Approximate values: calculated results with some random noise added.

Checked the approximate HSE06 metastable (-1/-2) double acceptor level below the conduction band for Sc<sub>Hf</sub>–La<sub>Hf</sub> in HfZrO<sub>4</sub> (Pc, monoclinic, ordered alloy) and got 4.6 eV.
The entry for Fm-3m MnSe(100) on Fm-3m BaO(100) records the approximate r²SCAN+rVV10 with HSE06 band edges VBO (MnSe − BaO) as 2.38 eV.
Next is vacancy-mediated Al diffusion on the Nb sublattice in Nb (Im-3m, cubic, bcc), where approximate r2SCAN puts the vacancy formation energy (E<sub>vf</sub>) at 3.1 eV.
For the VBO (Ge − Si<sub>0.25</sub>Ge<sub>0.75</sub>) of the interface of Ge on Si0.25Ge0.75(001) (remark: the alloy is an ordered stand-in), approximate HSE06 yields about 0.53 eV.
For monolayer GaS stacked on monolayer Mo<sub>0.75</sub>W<sub>0.25</sub>Se<sub>2</sub> (remark: this method failed a lab check: barrier for holes), the VBO (Mo<sub>0.75</sub>W<sub>0.25</sub>Se<sub>2</sub> − GaS) at the approximate r²SCAN+rVV10 with HSE06 band edges level of theory is 1.4 eV.
For a system consisting of a film of largely disordered HfV on amorphous ZrO<sub>2</sub>, with 7 interfacial O atoms per nm² (remark: a learned potential made the glass; doubtful), the approximate r²SCAN with HSE06 band edges hole barrier height is about 4.68 eV.
The entry for C in place of As or P at the interface of In0.5Al0.5As on InP(001) (1.43×10¹⁴ per cm²) records the approximate HSE06 segregation energy E<sub>seg</sub> from the In<sub>0.5</sub>Al<sub>0.5</sub>As interior as 0.21 eV.
For reference, the approximate r²SCAN+rVV10 ideal work of separation for LiTl(110) [Pm-3m]/RuGe(110) [P2<sub>1</sub>3] (remark: this method failed a lab check: work of separation) is 2.58 J/m2.
The work of separation W<sub>sep</sub> without relaxation for Ru on amorphous HfSiO4 (remark: a learned potential made the glass), according to approximate r2SCAN, is 1.5 J/m2.
Applied to H migration by the interstitial mechanism in SiO2 (P3221, α-quartz, charge -1), approximate HSE06 gives the migration barrier along [0 0 1] as about 0.2 eV.
